{"compound": "Zr4Ge3As4Te", "space_group": "Pmm2", "method": "ML-DFT (r2SCAN)", "estimated band-gap energy [eV]": 0.00}
{"compound": "Si0.67Al0.33O1.499N0.224 glass", "method": "ML-DFT (r2SCAN)", "remark": "a learned potential made the glass", "estimated energy gap including band tails [eV]": 4.01}
{"compound": "PrPdIn2", "space_group": "Cmcm", "method": "ML-DFT-PBEsol", "bulk modulus [GPa]": 85}
{"compound": "Fm-3m Pt(100) on Fm-3m K2PdCl6(111)", "method": "ML-r2SCAN+rVV10", "remark": "this method failed a lab check", "work per unit area to separate the interface into two free surfaces [J m⁻²]": 1.15}